Estimates, from a fitted model

Each compound, then its ML-estimated Debye temperature [K]
CLaTe2 | 190
Pb0.95Sn0.05 | 110
CCsOP | 150
Zn4SiP4 | 400
GaTa | 330
Eu0.95Fe4Ge3.6Sb8.4 | 280
TaB2Mo2 | 590
Co5Ge (P-3m1) | 390
GeOSc3 | 460
EuGa3 | 250
EuGeNi2P | 290
Cu0.9Pt0.1 | 320
CaMnPSb | 290
In6MgMn6 | 280
Mo5P1.01B1.99 | 500
V7B3 | 760
AsCKS | 180
rhombohedral CoOsSb2Zr2 (#160) | 300
CoGeNa | 290
Ce0.92Tm0.08In3 | 200
CGaHf3N | 410
MgTi3 | 420
As3Cu4La3Mn9O19 | 380
orthorhombic GaO6Tm3 (#36) | 420
SrSnCu2Se2S2 | 240
cubic Mn3PdSi (#198) | 400
RuTi2 | 420
BaFeSe3 | 190
LuRu4Sb12 | 260
NiSe6Ta3 | 230
Dy2Pd2In | 220
CuScSi | 500